* HoBi₂O₄Cl (P4/mmm): ML-DFT-r2SCAN (remark: 4f levels left out) predicted smallest direct band-gap energy Eg,dir 2.23 eV
* AuPuP₂O₈ (C2/m): ML-DFT-HSE06 predicted smallest direct band-gap energy Eg,dir 1.77 eV
* La₂GeSe₅ (Cm): ML-r2SCAN+rVV10 predicted smallest direct band-gap energy Eg,dir 1.17 eV
* Na14Mn2SiN2O16 (Fdd2): ML-DFT-HSE06 predicted smallest direct band-gap energy Eg,dir 2.74 eV
* SnPbS₂ (P2₁/c): ML-DFT-HSE06 predicted smallest direct band-gap energy Eg,dir 1.64 eV
* Cs₄Re₂O₉ (P4/n): ML-DFT-r2SCAN predicted smallest direct band-gap energy Eg,dir 3.72 eV
* Na₂PbBr₂Cl₂ (P2₁): ML-DFT-HSE06 predicted smallest direct band-gap energy Eg,dir 4.32 eV
* TlSr₂PrCu₂O₇ (P4/mmm): ML-DFT-r2SCAN (remark: 4f levels left out) predicted smallest direct band-gap energy Eg,dir 0.82 eV
* Sr₂Pd₃O₈ (C2/m): ML-r2SCAN+U predicted smallest direct band-gap energy Eg,dir 1.41 eV
* Fe6CuAg3Pd2F24 (I-4m2): ML-DFT-HSE06 predicted smallest direct band-gap energy Eg,dir 1.10 eV
* RbBaBi₂CuFe₃O₁₀ (Pmm2): ML-DFT-r2SCAN predicted smallest direct band-gap energy Eg,dir 1.22 eV
* CeTiO₃I (C2/m): ML-DFT-HSE06 predicted smallest direct band-gap energy Eg,dir 2.51 eV